Estimated by a model fitted to DFT

Calculations on Mg at a Zr site beside an In_Zr substitution in monoclinic ZrO2 in P21/c with ML-HSE06 (remark: shallow levels aren't counted) yield a CBM-referenced depth of ε(-1/-3) of 3.48 eV. Calculations on a nearest-neighbor pair of a H_i interstitial and substitutional S on the Si sublattice in 4H-SiC with surrogate HSE06 (remark: shallow levels aren't counted) yield a transition level below conduction band (0/-1) of 0.44 eV. Calculations on Cl on the P sublattice in the first coordination shell of Ge occupying one In site in ZB InP with ML-HSE06 (remark: shallow levels aren't counted) yield a distance of the +3/+2 level below the conduction band of 0.91 eV. Calculations on a complex of a Li interstitial defect and a vanadium interstitial defect in Al1 N1 with estimated HSE06 hybrid DFT (remark: shallow levels aren't counted) yield a (0/−) CTL below the CBM of 0.02 eV. Calculations on Mo substituting for Ga paired with an O interstitial in β-Ga2O3 with estimated HSE06 (remark: shallow levels aren't counted) yield a ε(0/-1) measured down from the conduction band edge of 1.1 eV. With estimated HSE06, we obtain for the 1NN complex of La occupying one Hf site with As at a site normally held by Hf in Hf0.5Zr0.5O2 in hafnia's polar orthorhombic form, with Hf and Zr in alternate (001) planes (remark: shallow levels aren't counted) a 0/-2 transition level relative to the CBM (downward) of 1.95 eV. Calculations on the In-on-Ti substitution as a nearest neighbour of the Sn_Ti substitutional defect in anatase (TiO2) with ML-estimated HSE06 (remark: shallow levels aren't counted) yield a depth of the +1/0 level below the CBM of 2.93 eV. Calculations on potassium in place of one lanthanum atom next to zirconium substituting for lanthanum in hexagonal La2O3 with ML-predicted HSE06 (remark: shallow levels aren't counted) yield a transition level below conduction band (-1/-2) of 0.33 eV. Calculations on an Ag atom occupying an In site next to Sb in place of one Zn atom in crystalline InGaZnO4, with Ga and Zn ordered in rows with estimated HSE06 (remark: shallow levels aren't counted) yield a +2/+1 thermodynamic level below the CBM of 2.42 eV. With surrogate HSE06, we obtain for a complex of arsenic at a gallium site and antimony on the gallium site in wurtzite GaN in P63mc (remark: shallow levels aren't counted) a transition level below conduction band (+2/+1) of 0.18 eV. Calculations on the Al_Ce-In_Ce complex in ceria (CeO2) in Fm-3m with ML-HSE06 (remark: shallow levels aren't counted) yield a transition level below conduction band (+2/+1) of 3.05 eV. Calculations on a single Cu atom replacing Al directly beside Se on the O sublattice in rhombohedral LaAlO3 with ML-HSE06 (remark: shallow levels aren't counted) yield a charge transition level (+3/+2) below the conduction band minimum of 4.51 eV.